# Values estimated by a neural network for materials that may not exist (not first-principles results)

ML-r²SCAN+rVV10 run on TiN(100) [Fm3̄m]/AgGaS₂(101) [I4̄2d] finished: shortest distance across = 2.2 Å
ML-r²SCAN+rVV10 run on Y₂C₃(100) [I4̄3d]/Mn₃Ga(001) [I4/mmm] finished: shortest distance across = 2.0 Å
ML-r²SCAN+rVV10 run on Rh₂P(110) [Fm3̄m]/Rb₂S(111) [Fm3̄m] finished: shortest distance across = 2.9 Å
ML-r²SCAN+rVV10 run on TiB₂(101̄2) [P6/mmm]/RuSb₂(101) [Pnnm] finished: shortest distance across = 2.2 Å
ML-r²SCAN+rVV10 run on P42/mmc PtS(110) on P63/mmc BN(0001) finished: shortest distance across = 3.1 Å
ML-r²SCAN+rVV10 run on I41/amd YSi2(103) on P-3m1 NiTe2(0001) finished: shortest distance across = 2.6 Å
ML-r²SCAN+rVV10 run on IrO₂(101) [P4₂/mnm]/BaCO₃(100) [Pnma] finished: shortest distance across = 2.1 Å
ML-r²SCAN+rVV10 run on Sr₂Ru₃O₁₀(110) [C2/m]/CaO(100) [Fm3̄m] finished: shortest distance across = 2.2 Å
ML-r²SCAN+rVV10 run on R-3m Bi4Se3(0001) on C2/m Ta2Te3(20-1) finished: shortest distance across = 3.6 Å
ML-r²SCAN+rVV10 run on WSi₂(001) [I4/mmm]/ZrSiS(001) [P4/nmm], lattice match 2 finished: shortest distance across = 2.4 Å
ML-r²SCAN+rVV10 run on TiO₂(112) [I4₁/amd]/TeO₃(101̄1) [R3̄c] finished: shortest distance across = 1.8 Å
ML-r²SCAN+rVV10 run on P42/mnm GeO2(100) on F-43m BAs(110) finished: shortest distance across = 1.4 Å
ML-r²SCAN+rVV10 run on C(0001) [P6₃/mmc]/Hf₂N₂S(0001) [P3̄m1] finished: shortest distance across = 3.3 Å
ML-r²SCAN+rVV10 run on F-43m BeS(100) on Pnma YCuS2(100) finished: shortest distance across = 2.0 Å
ML-r²SCAN+rVV10 run on WSe₂(0001) [P6₃/mmc]/Zr(0001) [P6₃/mmc] finished: shortest distance across = 2.7 Å
ML-r²SCAN+rVV10 run on ScGe₂(010) [Cmcm]/Ge(100) [Fd3̄m] finished: shortest distance across = 2.6 Å
ML-r²SCAN+rVV10 run on I4/m Nb5Te4(110) on C2/m NbSb2(20-1) finished: shortest distance across = 2.8 Å
ML-r²SCAN+rVV10 run on CaGeN₂(001) [I4̄2d]/LaRh₂(100) [Fd3̄m] finished: shortest distance across = 2.1 Å
ML-r²SCAN+rVV10 run on NaScO₂(0001) [R3̄m]/Al₂O₃(0001) [R3̄c] finished: shortest distance across = 1.9 Å
ML-r²SCAN+rVV10 run on Na₂O(110) [Fm3̄m]/BaSnO₃(100) [Pm3̄m] finished: shortest distance across = 2.0 Å
ML-r²SCAN+rVV10 run on ZrN(100) [Fm3̄m]/Ba₃GeO(010) [Pnma] finished: shortest distance across = 2.1 Å
ML-r²SCAN+rVV10 run on Ti₃Se₄(112̄0) [P6₃/m]/HfTe₂(0001) [P3̄m1] finished: shortest distance across = 3.1 Å
ML-r²SCAN+rVV10 run on Mg(0001) [P6₃/mmc]/MgAl₂C₂(0001) [P3̄m1] finished: shortest distance across = 2.4 Å
ML-r²SCAN+rVV10 run on P-62m Pd2Si(10-10) on I-42d CuInS2(101) finished: shortest distance across = 2.2 Å
ML-r²SCAN+rVV10 run on Si₂CN₄(100) [Aea2]/CsS(101) [Immm], lattice match 2 finished: shortest distance across = 2.2 Å
ML-r²SCAN+rVV10 run on Pt₂Si(101) [I4/mmm]/TaP(001) [I4₁md] finished: shortest distance across = 2.6 Å
ML-r²SCAN+rVV10 run on Li(100) [Im3̄m]/CdTe(100) [F4̄3m] finished: shortest distance across = 2.6 Å
ML-r²SCAN+rVV10 run on NbAs(101) [I4₁md]/BaO₂(001) [I4/mmm] finished: shortest distance across = 1.8 Å
ML-r²SCAN+rVV10 run on ZnS(110) [F4̄3m]/AgTcO₄(001) [I4₁/a], lattice match 2 finished: shortest distance across = 2.1 Å
ML-r²SCAN+rVV10 run on ZnPtF₆(011̄2) [R3̄]/BaSe₃(001) [P4̄2₁m], lattice match 2 finished: shortest distance across = 2.5 Å
ML-r²SCAN+rVV10 run on Pm-3m ErMg(100) on P4/mbm YB4(001), fit 3 finished: shortest distance across = 2.4 Å
ML-r²SCAN+rVV10 run on Cu₂CdSiTe₄(103) [I4̄2m]/SrCuAs(101̄0) [P6₃/mmc], lattice match 2 finished: shortest distance across = 2.3 Å